Learned estimates of DFT results for real and hypothetical materials:

Calculations on orthorhombic lithium indium gallium germanide (Li2InGaGe2) [Pna21, orthorhombic] with ML-r2SCAN yield a theoretical density of 4.90 g/cc.